# Machine-learning estimates for materials that may not exist (not calculations)

Calculations on amorphous Ba0.7Nb0.3O1.45 on monolayer WS2 with ML-r²SCAN with hybrid band edges (remark: a learned potential made the glass; this method failed a lab check) yield a conduction band offset (insulator minus the semiconductor) of 3.05 eV.
Calculations on amorphous Nb0.8Ga0.2O2.3 in contact with GaN with ML-r²SCAN with hybrid band edges (remark: a learned potential made the glass; this method failed a lab check) yield a conduction band offset (insulator minus the semiconductor) of 0.93 eV.
With ML-r²SCAN with hybrid band edges, we obtain for amorphous Al0.7Nb0.3O1.8 in contact with 4H-SiC (remark: a learned potential made the glass; this method failed a lab check) a conduction band offset (insulator minus the semiconductor) of 0.26 eV.
Calculations on amorphous ZrO2 in contact with 3C-SiC with ML-r²SCAN with hybrid band edges (remark: a learned potential made the glass; this method failed a lab check) yield a conduction band offset (insulator minus the semiconductor) of 1.90 eV.
Calculations on amorphous Si0.9Al0.1O1.95 in contact with Ge with ML-r²SCAN with hybrid band edges (remark: a learned potential made the glass; this method failed a lab check) yield a conduction band offset (insulator minus the semiconductor) of 4.42 eV.
With ML-r²SCAN with hybrid band edges, we obtain for amorphous Y2O3 in contact with 3C-SiC (remark: a learned potential made the glass; this method failed a lab check) a conduction band offset (insulator minus the semiconductor) of 2.61 eV.
With ML-r²SCAN with hybrid band edges, we obtain for amorphous Si0.8Lu0.2O1.9 in contact with InGaAs2 (remark: a learned potential made the glass; this method failed a lab check) a conduction band offset (insulator minus the semiconductor) of 4.19 eV.
Calculations on amorphous LaO1.09N0.27 in contact with SiGe with ML-r²SCAN with hybrid band edges (remark: a learned potential made the glass; this method failed a lab check) yield a conduction band offset (insulator minus the semiconductor) of 1.27 eV.
With ML-r²SCAN with hybrid band edges, we obtain for amorphous Be0.7Hf0.3O1.3 on GaN (remark: a learned potential made the glass; this method failed a lab check) a conduction band offset (insulator minus the semiconductor) of 2.47 eV.
Calculations on amorphous Si0.8Ga0.2O1.63N0.18 in contact with 4H-SiC with ML-r²SCAN with hybrid band edges (remark: a learned potential made the glass; this method failed a lab check) yield a conduction band offset (insulator minus the semiconductor) of 1.83 eV.
With ML-r²SCAN with hybrid band edges, we obtain for amorphous BLuO3 in contact with 4H-SiC (remark: a learned potential made the glass; this method failed a lab check) a conduction band offset (insulator minus the semiconductor) of 1.39 eV.
With ML-r²SCAN with hybrid band edges, we obtain for amorphous Si0.5Ta0.5O1.93N0.21 in contact with GaN (remark: a learned potential made the glass; this method failed a lab check) a conduction band offset (insulator minus the semiconductor) of 1.71 eV.